Surrogate-model predictions

- Cmcm TiSi2(001) on I-42d MgSiAs2(110): ML-r2SCAN+rVV10 (remark: this method failed a lab check: work of separation) work of separation 1.25 J m-2